Surrogate-model predictions

Formula, Symmetry, Case, Functional, Result
monoclinic HfO2, -, B_Hf–Mg_Hf complex, surrogate HSE06, "binding energy E_b (neutral defects, > 0 is attractive) 1.37 eV"
wurtzite AlN, P63mc, Vac_N–Cl_i complex, surrogate HSE06, "binding energy E_b (neutral defects, > 0 is attractive) 3.43 eV"
wurtzite ZnO, P63mc, Cu_Zn–Be_i complex, estimated HSE06, "binding energy E_b (Fermi energy at mid-gap, > 0 is attractive) 0.38 eV"
HfZrO4 (hafnium zirconium oxide), Pc, "Ge_Hf–Mg_Hf complex, an ordered alloy", ML-HSE06, "binding energy E_b (Ge_Hf^{0} + Mg_Hf^{-2} ⇌ (Ge_Hf-Mg_Hf)^{-2}, > 0 is attractive) 0.26 eV"
diamond (C), -, F_i–F_i complex, ML-predicted HSE06, "binding energy E_b (F_i^{-1} + F_i^{-1} ⇌ (F_i-F_i)^{-2}, > 0 is attractive) -0.9 eV"
zinc-blende SiGe, -, "Al_Ge–Br_Si complex, an ordered alloy", ML-predicted HSE06, "binding energy E_b (neutral defects, > 0 is attractive) 1.84 eV"
4H-SiC, -, Pd_C–O_i complex, ML-HSE06, "binding energy E_b (Pd_C^{-2} + O_i^{0} ⇌ (Pd_C-O_i)^{-2}, > 0 is attractive) 1.16 eV"
CuAu-I ordered InGaAs2, P-4m2, "Na on In's site next to Te on As's site, an ordered alloy", ML-predicted HSE06, "binding energy E_b (Fermi energy at mid-gap, > 0 is attractive) 0.84 eV"
sapphire (Al2O3), -, As_O–Se_O complex, ML-estimated HSE06, "binding energy E_b (As_O^{0} + Se_O^{0} ⇌ (As_O-Se_O)^{0}, > 0 is attractive) 0.71 eV"
bixbyite In2O3, -, K_In–N_O complex, ML-HSE06, "binding energy E_b (Fermi energy at mid-gap, > 0 is attractive) 3.32 eV"
α-quartz SiO2, P3221, As_O–N_O complex, ML-estimated HSE06, "binding energy E_b (Fermi energy at the conduction band edge, > 0 is attractive) -0.59 eV"
rock-salt MgO, -, Cl_O–H_i complex, ML-estimated HSE06, "binding energy E_b (Fermi energy at the valence band edge, > 0 is attractive) -0.1 eV"
c-BAs, -, Ag_B–Nb_B complex, ML-HSE06, "binding energy E_b (Ag_B^{-1} + Nb_B^{+1} ⇌ (Ag_B-Nb_B)^{0}, > 0 is attractive) 1.08 eV"
rutile GeO2, P42/mnm, S_O–Sb_Ge complex, ML-HSE06, "binding energy E_b (Fermi energy at the conduction band edge, > 0 is attractive) -0.05 eV"
InGaZnO4, "P2/m, no. 10", "pair made of interstitial O and B substituting for Zn, atomically ordered alloy", ML-HSE06, "binding energy E_b (B_Zn^{+1} + O_i^{-2} ⇌ (B_Zn-O_i)^{-1}, > 0 is attractive) 1.81 eV"
2H-WS2, -, La_W–La_W complex, estimated HSE06, "binding energy E_b (La_W^{0} + La_W^{0} ⇌ (La_W-La_W)^{0}, > 0 is attractive) 1.34 eV"
zinc-blende CdTe, -, Ga_Cd–La_Cd complex, ML-predicted HSE06, "binding energy E_b (Ga_Cd^{+1} + La_Cd^{+1} ⇌ (Ga_Cd-La_Cd)^{+2}, > 0 is attractive) -0.15 eV"
hexagonal GaN, -, K_Ga–La_Ga complex, estimated HSE06, "binding energy E_b (K_Ga^{+1} + La_Ga^{+1} ⇌ (K_Ga-La_Ga)^{+2}, > 0 is attractive) 0.45 eV"
hexagonal La2O3, P-3m1, C on O's site next to Ti on La's site, ML-estimated HSE06, "binding energy E_b (C_O^{-2} + Ti_La^{+1} ⇌ (C_O-Ti_La)^{-1}, > 0 is attractive) 1.42 eV"
beta-Ga2O3, C2/m, Ge on Ga's site next to Na on Ga's site, ML-predicted HSE06, "binding energy E_b (Ge_Ga^{+1} + Na_Ga^{-2} ⇌ (Ge_Ga-Na_Ga)^{-1}, > 0 is attractive) 0.97 eV"
zinc-blende GaP, F-43m, S_P–Sn_Ga complex, ML-predicted HSE06, "binding energy E_b (Fermi energy at the conduction band edge, > 0 is attractive) 0.32 eV"
diamond-cubic Ge, -, complex formed by P at a substitutional site and the vanadium interstitial, ML-estimated HSE06, "binding energy E_b (neutral defects, > 0 is attractive) 0.45 eV"
hexagonal BN, -, complex formed by the C interstitial and the vanadium interstitial, surrogate HSE06, "binding energy E_b (neutral defects, > 0 is attractive) 4.51 eV"
cubic AlAs, -, Sc_Al–Si_Al complex, ML-HSE06, "binding energy E_b (Fermi energy at the valence band edge, > 0 is attractive) 0.05 eV"
2H-WSe2, -, Be_W–Vac_W complex, ML-HSE06, "binding energy E_b (Fermi energy at the conduction band edge, > 0 is attractive) -0.56 eV"
wurtzite BeO, P63mc, Te_O–Vac_O complex, ML-HSE06, "binding energy E_b (Te_O^{0} + Vac_O^{0} ⇌ (Te_O-Vac_O)^{0}, > 0 is attractive) 1.31 eV"
diamond cubic Si, -, Ag_Si–O_i complex, ML-estimated HSE06, "binding energy E_b (Ag_Si^{+1} + O_i^{0} ⇌ (Ag_Si-O_i)^{+1}, > 0 is attractive) 0.64 eV"
zinc-blende GaAs, F-43m, Se on As's site next to W on Ga's site, estimated HSE06, "binding energy E_b (neutral defects, > 0 is attractive) 0.8 eV"
ZnTe (zinc telluride), F-43m, Cl_Te–S_Te complex, ML-HSE06, "binding energy E_b (neutral defects, > 0 is attractive) 0.18 eV"
zinc-blende InP, -, Al_In–Ti_In complex, ML-estimated HSE06, "binding energy E_b (Fermi energy at mid-gap, > 0 is attractive) -0.05 eV"
bixbyite Sc2O3, -, Cu_Sc–Se_O complex, estimated HSE06, "binding energy E_b (Cu_Sc^{-1} + Se_O^{+2} ⇌ (Cu_Sc-Se_O)^{+1}, > 0 is attractive) 2.3 eV"
rutile SnO2, P42/mnm, C_Sn–Cu_i complex, surrogate HSE06, "binding energy E_b (C_Sn^{0} + Cu_i^{+1} ⇌ (C_Sn-Cu_i)^{+1}, > 0 is attractive) 1.49 eV"